# ML estimates for materials that may not exist

When cobalt antimony sulfide [Pca21] is calculated with ML-DFT-r2SCAN, the mean electron effective mass is 2.16 m_e.
When Br4Cs2I5InZn [F-43m] is calculated with ML-r2SCAN+rVV10, the mean electron effective mass is 0.39 m_e.
We ran ML-r2SCAN+rVV10 on C15H11ClN4 [P-1] and found that its mean electron effective mass is 6.8 m_e.
When Mn3O16Sn2Ti3 [Cm] is calculated with ML-r2SCAN+U, the mean electron effective mass is 4.1 m_e.
We ran ML-r2SCAN+rVV10 on C12H14AgY3O3S [Pc] and found that its mean electron effective mass is 3.1 m_e.
We ran ML-r2SCAN+rVV10 on NaSbF6 [R-3] and found that its mean electron effective mass is 0.86 m_e.
We ran ML-DFT-r2SCAN on Li2TaNbO4 [P42/mnm] and found that its mean electron effective mass is 1.29 m_e.
When CrIO6Rb [P312] is calculated with ML-r2SCAN+U, the mean electron effective mass is 21.8 m_e.
When Br6Tl3U [P21/c] is calculated with ML-r2SCAN+U+rVV10, the mean electron effective mass is 1.04 m_e.
We ran ML-r2SCAN+U on TlCoYF6 [P-31c] and found that its mean electron effective mass is 33 m_e.
We ran ML-r2SCAN+rVV10 on AlF31Mg3OZn12 [P1] and found that its mean electron effective mass is 0.50 m_e.
When CaF6MgMn [P-31c] is calculated with ML-r2SCAN+U, the mean electron effective mass is 0.57 m_e.
We ran ML-r2SCAN+rVV10 on C13H6F5N [P-1] and found that its mean electron effective mass is 5.4 m_e.
We ran ML-r2SCAN+U on AsCrHoLiO6 [P-1] and found that its mean electron effective mass is 1.90 m_e.
We ran ML-DFT-r2SCAN on MoNb4O13 [P1] and found that its mean electron effective mass is 1.12 m_e.
We ran ML-r2SCAN+U on CsMo3Ni2O12Tl [P213] and found that its mean electron effective mass is 21.2 m_e.